Learned estimates of DFT results for real and hypothetical materials (not calculations).

At the ML-r²SCAN level, a neutral Ge monovacancy (V_Ge) in tetragonal TiCrGe [P4/nmm] (Ge-rich) shows an E_f of 3.06 eV.

At the ML-r2SCAN+rVV10 level, Ba7ScZn3Cu4Sb2 [Cmcm] shows an incompressibility of 28.8 GPa.

According to ML-r2SCAN+rVV10, Cmc21 WP2(111) on Fm-3m KCl(110) (remark: this method failed a lab check) has a W_sep of 0.43 J/m2.

According to ML-r2SCAN+U, trigonal Ba4SrMo2O9 [P321] has an effective mass of electrons of 4.8 m_e.

According to ML-r2SCAN, quasi-harmonic to first order, orthorhombic Fe3Cu2O10 [Cccm] has a mean linear thermal expansion coefficient at 300 K from r2SCAN of 8.2 ×10⁻⁶ K⁻¹.

According to ML-HSE, monoclinic YbGa7Al7SiAs16 [C2] has a ΔHf of -0.52 eV per atom.

According to ML-r2SCAN+rVV10, the CeO2(110)–Mo(110) interface (remark: this method failed a lab check) has a W_sep of 2.38 J/m2.

At the ML-HSE level, hexagonal WMnCo [P-6] shows a predicted Eg of 0.00 eV.